(100) Ag1 Ca6 Ga2 surface [P42/mnm] | ML-r2SCAN | surface energy γ 0.64 J m-2
Ag2 Fe1 Pd6 [C2/m] | ML-r2SCAN | plasma frequency ω_p 4.61 eV
La3Sc7Ir4 [C2/m] | ML-r2SCAN | shear modulus 20.9 GPa
CsRbCN2 [Cm] | ML-r2SCAN | valence-band hole effective mass 3.17 mₑ